Calculated results with some random noise added

Q: What does approximate HSE06 give for lanthanum at a hafnium site in HfSiO4 [I41/amd]?
A: The transition level below conduction band (0/-1) is 6.41 eV.